| compound | symmetry | system | functional | ionization energy [eV] |
|---|---|---|---|---|
| Na3Sr4Sc4AgSe12 | Cmcm | (130) surface, from the bulk band edges | ML-HSE06 | 4.7 |